Properties predicted by machine learning.

Within ML-r²SCAN, Ti3Zn2Sn (Cmmm) is found to have a longitudinal sound speed of 5.55 km/s.
Within ML-r²SCAN, SrMg5Au2 (Immm) is found to have a longitudinal sound speed of 3.78 km/s.
Within ML-r²SCAN, ordered YSn0.5Ge0.5 (P21/m) is found to have a longitudinal sound speed of 4.83 km/s.
Within ML-r²SCAN, Zr6Zn2In5 (C2/m) is found to have a longitudinal sound speed of 4.70 km/s.
Within ML-r²SCAN, ZrCuSi (P-62m) is found to have a longitudinal sound speed of 6.49 km/s.
Within ML-r²SCAN+rVV10, Ru3VS8 (R-3m) is found to have a longitudinal sound speed of 4.48 km/s.
Within ML-r²SCAN, Sr3Mg3Bi4Rh7 (P-6) is found to have a longitudinal sound speed of 3.91 km/s.
Within ML-r²SCAN, Sc7Ga (I4/mmm) is found to have a longitudinal sound speed of 5.58 km/s.
Sc2MoGe2 (P4/mbm) was studied in ML-r²SCAN, where its longitudinal sound speed equals 6.10 km/s.
Sc2CBi (R-3m) was studied in ML-r²SCAN, where its longitudinal sound speed equals 4.88 km/s.
Within ML-r²SCAN, Co3NiC4 (C2/m) is found to have a longitudinal sound speed of 7.63 km/s.
Within ML-r²SCAN, YMg2Al5 (I4/mmm) is found to have a longitudinal sound speed of 6.69 km/s.
Within ML-r²SCAN, ScNb2Al3 (P4/mmm) is found to have a longitudinal sound speed of 6.46 km/s.
Within ML-r²SCAN+rVV10, LaTi4S8 (R-3m) is found to have a longitudinal sound speed of 5.59 km/s.
Within ML-r²SCAN, Y3Pt4Zn4 (Immm) is found to have a longitudinal sound speed of 3.85 km/s.
Within ML-r²SCAN, Ca2OF5 (P4212) is found to have a longitudinal sound speed of 5.80 km/s.
Within ML-r²SCAN, Zn3InGa16Au4 (P222) is found to have a longitudinal sound speed of 3.61 km/s.
Within ML-r²SCAN+U, FeCo2NiC4O13 (R-3) is found to have a longitudinal sound speed of 7.53 km/s.
Within ML-r²SCAN, NaN3O4 (P21/c) is found to have a longitudinal sound speed of 3.96 km/s.
BaPt3Zn2 (P6/mmm) was studied in ML-r²SCAN, where its longitudinal sound speed equals 4.06 km/s.
Within ML-r²SCAN, Sr3Ag4Sc4 (Immm) is found to have a longitudinal sound speed of 3.65 km/s.
Within ML-r²SCAN, SrCuIn5 (C2/c) is found to have a longitudinal sound speed of 3.21 km/s.
RaAu2CdS4 (C2221) was studied in ML-r²SCAN, where its longitudinal sound speed equals 2.98 km/s.
Si24H28Dy2O26 (P-1) was studied in ML-r²SCAN+rVV10, where its longitudinal sound speed equals 4.10 km/s.